Machine-learning estimates, not calculations

{"formula": "α-Al2O3", "case": "As on Al's site next to Zn on Al's site", "xc": "estimated HSE06", "neutral-state association energy [eV]": 3.37}
{"formula": "HfZrO4", "sg": "Pc", "case": "I_O-H_i pair, an ordered alloy", "xc": "ML-HSE06", "remark": "shallow levels aren't counted", "+2/0 charge-state transition energy above the VBM [eV]": 3.72}
{"formula": "InGaZnO4", "sg": "P2/m", "case": "complex of boron at a gallium site and a P_Zn substitution, an ordered alloy", "xc": "ML-predicted HSE06", "binding energy (positive if they attract) (between neutral defects) [eV]": 0.39}
{"formula": "α-quartz SiO2", "sg": "P3221", "case": "nearest-neighbour pair of substitutional As on the O site and the As_O substitutional defect", "xc": "surrogate HSE06", "pair binding energy (As_O(+1) + As_O(+2) → As_O–As_O(+3)) [eV]": 1.79}